formula, symmetry, system, method, surface energy [J/m²]
La5Ru6Cr, Immm, (121) surface, ML-r2SCAN, 1.0